# Estimates from a network trained on simulations for real and hypothetical materials

ML-r2SCAN meta-GGA gives the (010) surface plane of GeHf₂N₄ [Cmcm] a valence band maximum below the vacuum level of 5.67 eV.